Estimated by a model fitted to DFT

## molybdenite (molybdenum disulfide) (space group P63/mmc, No. 194), Be_Mo–Nb_Mo complex
surrogate HSE06 hybrid DFT results
remark: shallow levels aren't counted
(-/2-) level relative to the valence band maximum: 0.73 eV

## ZnTe (space group F-43m), Hf on Zn's site next to Ta on Zn's site
surrogate HSE06 hybrid DFT results
remark: shallow levels aren't counted
(2+/+) level relative to the valence band maximum: 1.11 eV